Predictions of a model fitted to DFT (not simulated directly)

ML-r²SCAN predicts that AlBN2 (space group I-42d) has an electronic permittivity by r2SCAN of 4.59. ML-r2SCAN+U and HSE06 gives Sr2YMoO6 (space group P21/c) an electronic permittivity of 4.46. ML-HSE predicts that Ra3Ti2O7 (space group R-3c, rhombohedral) has an electronic permittivity of 4.59. ML-HSE predicts that (H3O)2HfF6 (space group C2/c, monoclinic) has an electronic permittivity of 2.17. ML-r²SCAN predicts that RbKSeS (space group P3m1) has an electronic permittivity by r2SCAN of 3.19. ML-r2SCAN+rVV10 and HSE06 predicts that MnAl3AsO6F6 (space group P1) has an electronic permittivity of 2.84. ML-r2SCAN+U and HSE06 gives Na2CrF6 (space group P2_1/c, monoclinic) an electronic permittivity of 2.13. ML-r²SCAN predicts that Sr3Ca3Ge2O10 (space group P4/ncc, tetragonal) has an electronic permittivity of 3.30. ML-r2SCANh predicts that Na2MgWS2O11 (space group I4/mmm) has an electronic permittivity of 2.64. ML-HSE predicts that Li3(IrO3)(OH) (space group P2_1/m, monoclinic) has an electronic permittivity of 4.39. ML-r2SCAN and r2SCAN+rVV10 gives Bi2PdHfSe6 (space group Ima2, orthorhombic) an electronic permittivity of 15.2. ML-r²SCAN predicts that Ca12Cl5H19 (space group P2/m, monoclinic) has an electronic permittivity of 3.65.